Estimated by a model fitted to DFT

- α-Al2O3, nearest-neighbor pair of a P_O substitution and Cd in place of one Al atom: ML-HSE06 (remark: shallow levels aren't counted) thermodynamic charge transition level (+5/+4) from the valence band 0.12 eV
- wurtzite GaN, Li at an interstitial site immediately neighbouring Ti occupying one Ga site: ML-predicted HSE06 (remark: shallow levels aren't counted) transition level above valence band (+2/+1) 2.32 eV
- hexagonal La2O3, 1NN complex of substitutional Lu on the La site with the Zr-on-La substitution: ML-HSE06 (remark: shallow levels aren't counted) transition level above valence band (+2/+1) 0.44 eV
- α-quartz SiO2 (P3221), Al at a Si site paired with Br replacing an O atom: ML-HSE06 (remark: shallow levels aren't counted) ε(+2/+1) above the valence band maximum 0.17 eV